Compound	Space group	System	Theory	Work function [eV]
Hf3P	C2/c, #15	(31-1) surface plane	ML-DFT-r2SCAN	3.7
Zr4Au5	I4/mmm	(100) surface	ML-DFT-r2SCAN	4.0
VNi12Cu3	P4/mmm	(001) surface	ML-DFT-r2SCAN	4.7
Cs3PN2	Cmcm, #63	(010) surface plane	ML-DFT-r2SCAN	1.6
Zr4Nb3Mo4Os9C12	I-4m2, #119	(116) surface plane	ML-DFT-PBEsol	4.3
Cr3O	C2/m, #12	(201) surface plane	ML-DFT-r2SCAN	3.9
Rh3Ga	Imm2	(051) surface	ML-DFT (LDA)	5.2
CaYO2	R-3m	(01-12) surface	ML-r2SCAN+rVV10	3.1